Predictions of a model fitted to DFT (not simulated directly).

* SrZn4O5 in C2/m: ML-r2SCAN+rVV10 formation energy -1.86 eV/atom
* amorphous Co59Al26Fe11Hf4 alloy: ML-r²SCAN (remark: a learned potential made the glass) formation energy -0.13 eV/atom